# ML estimates for real and hypothetical materials (not simulated directly)

| Compound | Symmetry | System | Theory | Remark | Result |
|---|---|---|---|---|---|
| La7Hf28MnFe3N39 | I4/m | (110) surface | ML-r2SCAN | - | γ_surf 1.68 J/m² |
| Ca7GaCuAg5 | P63/mcm | - | ML-r2SCAN | without LO-TO splitting | highest Γ-point phonon frequency 203 cm-1 |
| titanyl sulfate | P212121 | - | ML-r2SCAN | - | shear modulus μ 40.6 GPa |
| (311) Ni4Ru3 surface | C2/m | - | ML-r2SCAN | - | work function Φ 5.03 eV |